Calculated results with some random noise added

{"formula": "bixbyite In2O3", "case": "nearest-neighbor pair of a W atom occupying an In site and a C atom occupying an O site", "xc": "approximate HSE06", "remark": "a level of C_O–W_In may be missing", "association energy for C_O(+2) + W_In(+3) + 2 e⁻ → C_O–W_In(+3) [eV]": 1.16}
{"formula": "polar orthorhombic HfO2", "case": "F at a site normally held by O directly beside substitutional N on the O site", "xc": "approximate HSE06", "pair binding energy (F_O(+1) + N_O(0) → F_O–N_O(+1)) [eV]": -0.57}
{"formula": "α-quartz SiO2", "case": "nearest-neighbour pair of Mg occupying one Si site and the Na_i defect", "xc": "approximate HSE06", "binding energy (positive if they attract) (Mg_Si(-2) + Na_i(+1) → Mg_Si–Na_i(-1)) [eV]": 2.53}
{"formula": "α-Al2O3", "sg": "R-3c", "case": "Zr on the Al site next to Zr on the Al site", "xc": "approximate HSE06", "binding energy (attraction positive) for Zr_Al(-1) + Zr_Al(-1) → Zr_Al–Zr_Al(-2) [eV]": 1.84}
{"formula": "3C-SiC", "case": "boron at a silicon site paired with a hydrogen atom at an interstitial site", "xc": "approximate HSE06", "charge-conserving binding energy for B_Si(-1) + H_i(+1) → B_Si–H_i(0) [eV]": 2.53}
{"formula": "zinc-blende CdTe", "case": "In_Cd substitutional defect paired with an empty Cd lattice site at nearest-neighbour distance", "xc": "approximate HSE06", "E_B (neutral) [eV]": 0.87}
{"formula": "beta-Si3N4", "case": "complex of Si replacing a N atom and Si on the N site", "xc": "approximate HSE06", "binding energy (positive if they attract) (between neutral defects) [eV]": 4.21}
{"formula": "bixbyite Sc2O3", "case": "nearest-neighbour pair of the H interstitial and H at an interstitial site", "xc": "approximate HSE06", "binding energy (positive if they attract) (H_i(+1) + H_i(+1) → H_i–H_i(+2)) [eV]": -0.35}
{"formula": "diamond-cubic Ge", "sg": "Fd-3m", "case": "N_Ge-V_Ge complex", "xc": "approximate HSE06", "association energy for N_Ge(0) + v_Ge(-1) → N_Ge–v_Ge(-1) [eV]": 2.1}
{"formula": "Hf0.5Zr0.5O2 in hafnia's polar orthorhombic form, with Hf and Zr in alternate (001) planes", "case": "W_Hf substitutional defect in the first coordination shell of a single Ga atom replacing Hf", "xc": "approximate HSE06", "remark": "a level of Ga_Hf–W_Hf may be missing", "binding energy of the -1 complex [eV]": -0.1}
{"formula": "alpha-GaN", "case": "nearest-neighbor pair of Sn at a Ga site and Cd on the Ga site", "xc": "approximate HSE06", "equilibrium binding energy at mid-gap [eV]": 0.41}
{"formula": "beta-Ga2O3", "sg": "C2/m", "case": "N_O-N_O complex", "xc": "approximate HSE06", "energy lowering upon pairing, N_O(+1) + N_O(+1) → N_O–N_O(+2) [eV]": 2.32}